# Output of a DFT surrogate for possibly hypothetical materials (not first-principles results)

Formula, Space group, Theory, E_f [eV atom⁻¹]
ErTa3P, P21/m, ML-GGA-PBEsol, -0.54